Surrogate-model predictions

estimated r2SCAN+rVV10 gives Y$_4$C$_5$(010) on a Pd$_2$Si(0001) substrate a work of separation per unit area of 2.89 J/m^2.
estimated r2SCAN+rVV10 predicts that Sr$_2$Ta$_2$O$_7$(010) on a CoAl$_2$O$_4$(100) substrate has a work of separation per unit area of 1.33 J/m^2.
estimated r2SCAN+rVV10 predicts that P63mc CdBr2(0001) [4H polytype] on P63/mmc K3Sb(0001) has a work of separation per unit area of 0.3 J/m^2.
estimated r2SCAN+rVV10 gives CaSb$_2$O$_6$(10$\bar{1}$1) on a MgGeAs$_2$(110) substrate a work of separation per unit area of 1.09 J/m^2.
estimated r2SCAN+rVV10 gives BaSe(100) on an InGaO$_3$(10$\bar{1}$2) substrate a work of separation per unit area of 0.74 J/m^2.
estimated r2SCAN+rVV10 gives SiO$_2$(101) [I$\bar{4}$2d] on an OsP$_2$(010) substrate a work of separation per unit area of 1.88 J/m^2.
estimated r2SCAN+rVV10 gives AuZn(110) on a CoPt(100) substrate a work of separation per unit area of 3.25 J/m^2.
estimated r2SCAN+rVV10 predicts that Ag$_3$Sn(100) on a Hf$_3$Te$_2$(001) substrate has a work of separation per unit area of 0.57 J/m^2.
estimated r2SCAN+rVV10 gives P-3m1 MgBr2(0001) on C2/m Ga4GeO8(001) a work of separation per unit area of 0.24 J/m^2.
estimated r2SCAN+rVV10 gives Fm-3m CoSi2(111) on P4/mbm Hf3Si2(110) a work of separation per unit area of 4.42 J/m^2.
estimated r2SCAN+rVV10 gives V$_3$Sb(100) on a RbF(100) substrate (remark: this method failed a lab check: work of separation) a work of separation per unit area of 0.75 J/m^2.
estimated r2SCAN+rVV10 gives PdCoO$_2$(0001) on a Nd$_2$O$_3$(0001) substrate (remark: this method failed a lab check: work of separation) a work of separation per unit area of 2.52 J/m^2.
estimated r2SCAN+rVV10 predicts that NbGe$_2$(0001) on a PdTe(0001) substrate has a work of separation per unit area of 2.77 J/m^2.
estimated r2SCAN+rVV10 predicts that Fd-3m Si(110) on Pmc21 AlInN2(100) [wurtzite (11-20)] has a work of separation per unit area of 2.5 J/m^2.
estimated r2SCAN+rVV10 gives F-43m ZnSe(110) on F-43m GaP(110) a work of separation per unit area of 1.56 J/m^2.
estimated r2SCAN+rVV10 predicts that ZrS$_2$(0001) on a BaBiO$_3$(001) substrate has a work of separation per unit area of 0.39 J/m^2.
estimated r2SCAN+rVV10 predicts that Th(111) on an Er(0001) substrate has a work of separation per unit area of 2.5 J/m^2.
estimated r2SCAN+rVV10 gives Hf$_5$Ge$_3$(10$\bar{1}$0) on a SiGe(110) substrate (remark: this method failed a lab check: work of separation) a work of separation per unit area of 3.3 J/m^2.
estimated r2SCAN+rVV10 predicts that Nd(0001) on a MnPt(101) substrate has a work of separation per unit area of 2.81 J/m^2.
estimated r2SCAN+rVV10 predicts that NiAl(110) on Ta-ended TaN(10−11) (tungsten carbide structure) (remark: this method has passed no lab check, and failed one on pairs that react) has an interface separation energy of 3.65 J/m^2.
estimated r2SCAN+rVV10 gives NaInS$_2$(10$\bar{1}$1) on a trigonal Pr$_2$O$_3$(0001) substrate a work of separation per unit area of 0.7 J/m^2.
estimated r2SCAN+rVV10 predicts that Pm-3m TiRu(111) on Im-3m K(111) has a work of separation per unit area of 1.35 J/m^2.
estimated r2SCAN+rVV10 gives PtSn(10$\bar{1}$1) on a Sr$_2$TiO$_4$(001) substrate (remark: this method failed a lab check: work of separation) a work of separation per unit area of 1.15 J/m^2.
estimated r2SCAN+rVV10 gives ZnO(11$\bar{2}$0) on a LaGaO$_3$(100) substrate a work of separation per unit area of 1.44 J/m^2.